# Neural-network predictions for materials that may not exist

We ran ML-r2SCAN+rVV10 on CuLa$_2$CsTe$_4$ in C222 (at 300 K) and found that its isotopically pure lattice thermal conductivity is 1.19 W/(m K).
When CsErO2 in R-3m (at 300 K) is calculated with ML-r2SCAN, the isotopically pure lattice thermal conductivity is 7.0 W/(m K).
We ran ML-r2SCAN on Ag$_3$Cr$_4$MgHf$_4$S$_{16}$ in P2 (temperature: 300) and found that its mean lattice thermal conductivity with one isotope of each element at 300 K by the Boltzmann equation in r2SCAN is 1.52 W/(m K).
We ran ML-r2SCAN on Li2Y2FeS5 in Cm (at 300 K) and found that its isotopically pure lattice thermal conductivity is 2.44 W/(m K).
When stannite CdCu$_2$GeS$_4$ is calculated with ML-r2SCAN, the mean lattice thermal conductivity with one isotope of each element at 300 K by the Boltzmann equation in r2SCAN is 5.1 W/(m K).
We ran ML-r2SCAN+rVV10 on TeSb$_2$O$_6$ in C2/m (at 300 K) and found that its isotopically pure lattice thermal conductivity is 4.9 W/(m K).
We ran ML-r2SCAN on KCdAlP2 in P3m1 (temperature: 300) and found that its mean lattice thermal conductivity with one isotope of each element at 300 K by the Boltzmann equation in r2SCAN is 3.8 W/(m K).
When Sc$_3$Cu$_5$Te$_6$Ir$_2$S$_4$ in Cm (at 300 K) is calculated with ML-r2SCAN, the isotopically pure lattice thermal conductivity is 1.75 W/(m K).
We ran ML-r2SCAN+U on Cs2CoAlO4 in P-1 (at 300 K) and found that its isotopically pure lattice thermal conductivity is 1.57 W/(m K).
We ran ML-r2SCAN+rVV10 on SnZnAg$_2$TeSe$_3$ in Cm (at 300 K) and found that its isotopically pure lattice thermal conductivity is 0.76 W/(m K).
We ran ML-r2SCAN on Be$_2$Mg$_2$TeSe$_2$S in P-1 and found that its mean lattice thermal conductivity with one isotope of each element at 300 K by the Boltzmann equation in r2SCAN is 12.6 W/(m K).
When K2BaMgI6 in Cmc21, #36 (at 300 kelvin) is calculated with ML-r2SCAN, the isotopically pure lattice thermal conductivity is 0.246 W/(m K).
We ran ML-r2SCAN on Sn3AsP3 in Pnma (temperature: 300) and found that its mean lattice thermal conductivity with one isotope of each element at 300 K by the Boltzmann equation in r2SCAN is 13.5 W/(m K).
When SrBa$_6$Br$_{14}$ in R-3 (at 300 K) is calculated with ML-r2SCAN, the isotopically pure lattice thermal conductivity is 0.49 W/(m K).
When NaTa(AsO4)2 in C2/m (at 300 K) is calculated with ML-r2SCAN, the isotopically pure lattice thermal conductivity is 1.99 W/(m K).
When Lu$_4$Si$_3$O$_{12}$ in P1 (at 300 K) is calculated with ML-r2SCAN, the isotopically pure lattice thermal conductivity is 3.5 W/(m K).
When Be$_9$Hg$_2$Te$_9$ in P3m1 (at 300 K) is calculated with ML-r2SCAN, the isotopically pure lattice thermal conductivity is 13.8 W/(m K).
When LiSbO2 in P63/mmc (temperature: 300) is calculated with ML-r2SCAN, the mean lattice thermal conductivity with one isotope of each element at 300 K by the Boltzmann equation in r2SCAN is 4.4 W/(m K).
We ran ML-r2SCAN on Al$_4$SiC$_4$ in P6$_3$mc (at 300 K) and found that its isotopically pure lattice thermal conductivity is 27.3 W/(m K).
We ran ML-r2SCAN on PbSrSiO$_4$ in P2$_1$2$_1$2$_1$ (at 300 K) and found that its isotopically pure lattice thermal conductivity is 1.61 W/(m K).
We ran ML-r2SCAN on TiGeO$_4$ in I4$_1$/amd and found that its mean lattice thermal conductivity with one isotope of each element at 300 K by the Boltzmann equation in r2SCAN is 5.1 W/(m K).
When ZnSiO$_3$ in R-3m is calculated with ML-r2SCAN, the mean lattice thermal conductivity with one isotope of each element at 300 K by the Boltzmann equation in r2SCAN is 8.9 W/(m K).
We ran ML-r2SCAN+rVV10 on C$_{18}$H$_{18}$SiSn in P-1 (temperature: 300) and found that its mean lattice thermal conductivity with one isotope of each element at 300 K by the Boltzmann equation in r2SCAN is 1.21 W/(m K).
We ran ML-r2SCAN+rVV10 on SnCdAg$_2$Te$_3$S in Cm (at 300 K) and found that its isotopically pure lattice thermal conductivity is 0.67 W/(m K).
When GaCd$_2$AgTe$_4$ in I-42m (at 300 K) is calculated with ML-r2SCAN+rVV10, the isotopically pure lattice thermal conductivity is 2.01 W/(m K).
When SrRa$_3$Se$_4$ in Cmmm (at 300 K) is calculated with ML-r2SCAN+rVV10, the isotopically pure lattice thermal conductivity is 3.6 W/(m K).
When MgHgS2 in R3m (at 300 K) is calculated with ML-r2SCAN+rVV10, the isotopically pure lattice thermal conductivity is 2.51 W/(m K).
We ran ML-r2SCAN on MgB4O7 in P42nm (temperature: 300) and found that its mean lattice thermal conductivity with one isotope of each element at 300 K by the Boltzmann equation in r2SCAN is 25.4 W/(m K).
We ran ML-r2SCAN+rVV10 on SrAuScSe3 in Cmcm (at 300 K) and found that its isotopically pure lattice thermal conductivity is 1.10 W/(m K).
When Ta$_2$Ca$_3$O$_8$ in I4$_1$/a (at 300 K) is calculated with ML-r2SCAN, the isotopically pure lattice thermal conductivity is 1.91 W/(m K).
We ran ML-r2SCAN on ZnB3N3Te in C2/c and found that its mean lattice thermal conductivity with one isotope of each element at 300 K by the Boltzmann equation in r2SCAN is 21.7 W/(m K).
We ran ML-r2SCAN+rVV10 on Cd$_4$HgS$_5$ in I-4m2 (at 300 K) and found that its isotopically pure lattice thermal conductivity is 1.91 W/(m K).